ML-DFT (r2SCAN) predicts that strontium/diamond(111) has an energy per unit interface area of 3.2 J/m^2.

ML-DFT (r2SCAN) gives Sc<sub>3</sub>CoC<sub>4</sub>/β-Ga<sub>2</sub>O<sub>3</sub>(-201) an energy per unit interface area of -3.9 J/m^2.

ML-DFT (r2SCAN) predicts that ZrGa/4H-SiC(0001) has an energy per unit interface area of 1.8 J/m^2.

ML-DFT (r2SCAN) predicts that ScRe<sub>2</sub>/β-Ga<sub>2</sub>O<sub>3</sub>(001) has an energy per unit interface area of -2.0 J/m^2.